Surrogate-model predictions

formula, theory, remark, interfacial cleavage energy [J/m^2]
Zn (0001)/V-terminated A15-structured V3Si (001) stack, estimated r2SCAN+rVV10, "this method has passed no lab check, and failed one on pairs that react", 2.97
Ir (001)/β-NaFeO2-structured MgSiN2 (100) stack, estimated r2SCAN+rVV10, this method failed its lab check, 2.88